Machine-learning estimates, not calculations

Q: What does ML-predicted DFT-HSE06 give for P migration by the vacancy mechanism in Al2O3 in R-3c (corundum, on O's site, paired with a vacancy of O, charge +3)?
A: The migration barrier is 2.37 eV.

Task: estimate the surrogate DFT-HSE06 result for Pd_i migration in tetragonal TiO2 (titanium(IV) oxide) in I4_1/amd (anatase, neutral).
Answer: migration barrier 0.76 eV

Task: estimate the estimated DFT-r2SCAN result for Cr migration by the interstitial mechanism in GaN in P63mc (wurtzite, charge +2).
Answer: migration barrier 1.72 eV

Q: What does ML-predicted DFT-r2SCAN give for Ru_i migration in cubic ZnS (zinc monosulfide) in F-43m (zinc-blende, +1 charge state)?
A: The migration barrier is 0.78 eV.

Task: estimate the ML-DFT-r2SCAN result for Cd migration by the vacancy mechanism in SiC in F-43m (3C, on C's site, paired with a vacancy of C, charge +2).
Answer: migration barrier 5.41 eV

Q: What does ML-DFT-r2SCAN give for V_Ru-mediated Cr_Ru diffusion in hexagonal Ru (elemental ruthenium) in P6_3/mmc (hcp)?
A: The migration barrier is 2.17 eV.

Q: What does ML-DFT-r2SCAN give for Pt migration by the interstitial mechanism in ZnSe in F-43m (zinc-blende, charge 0)?
A: The migration barrier is 0.67 eV.

Q: What does ML-predicted DFT-HSE06 give for S_i migration in cubic Y2O3 (yttrium sesquioxide) in Ia-3 (bixbyite, +2 charge state)?
A: The migration barrier is 1.74 eV.

Task: estimate the surrogate DFT-HSE06 result for Pt migration by the interstitial mechanism in C in Fd-3m (diamond-cubic, charge +2).
Answer: migration barrier 4.42 eV